Values estimated by a neural network for materials that may not exist.

Calculations on CuZnCr4Te8 [F-43m] with ML-r²SCAN yield a highest magnetic moment on any atom of 3.2 μ_B.
With ML-r²SCAN, we obtain for Al$_3$Mn$_6$Zr$_6$S$_{18}$O$_2$ [Cmmm, #65] a highest magnetic moment on any atom of 4 μ_B.
Calculations on Mg$_{30}$CuSrO$_{32}$ [P4/mmm, #123] with ML-r2SCAN+U yield a highest magnetic moment on any atom of 0.7 μ_B.
With ML-r²SCAN, we obtain for La7Y6Cr4AgB24W2 [R3m] a highest magnetic moment on any atom of 2.2 μ_B.
Calculations on MnCu$_2$F$_8$ [Pnma, #62] with ML-r2SCAN+rVV10 yield a highest magnetic moment on any atom of 2.9 μ_B.
With ML-r2SCAN+rVV10, we obtain for CuGeSbTe [P3m1, #156] a highest magnetic moment on any atom of 0.18 μ_B.
With ML-r2SCAN+U+rVV10, we obtain for Tl$_2$Mn$_{13}$I$_{24}$ [P$\bar{1}$, #2] a highest magnetic moment on any atom of 5 μ_B.
With ML-r²SCAN, we obtain for CuY7Se8 [Fm-3m] a highest magnetic moment on any atom of 0.13 μ_B.
With ML-r2SCAN+rVV10, we obtain for MoTa$_5$Te$_4$ [Cmmm, #65] a highest magnetic moment on any atom of 0.23 μ_B.
Calculations on AuCu8W7O32 [P63mc] with ML-r²SCAN yield a highest magnetic moment on any atom of 0.6 μ_B.
Calculations on AgTi$_3$PuO$_8$ [C2/m, #12] with ML-r2SCAN+U yield a highest magnetic moment on any atom of 4 μ_B.
Calculations on TaCu$_2$XeF$_{11}$ [C2/c, #15] with ML-HSE06+D3 yield a highest magnetic moment on any atom of 0.8 μ_B.
With ML-r²SCAN, we obtain for Ti$_{10}$Co$_2$N$_5$F$_3$ [P$\bar{4}$m2, #115] a highest magnetic moment on any atom of 1.5 μ_B.
Calculations on CuZn$_2$Sr$_3$O$_8$ [P1, #1] with ML-r²SCAN yield a highest magnetic moment on any atom of 0.4 μ_B.
With ML-r2SCAN+U, we obtain for BaAg2Mn2Si4O14 [C2] a highest magnetic moment on any atom of 2.7 μ_B.
Calculations on MgCuF$_8$ [C2/c, #15] with ML-r²SCAN yield a highest magnetic moment on any atom of 0.6 μ_B.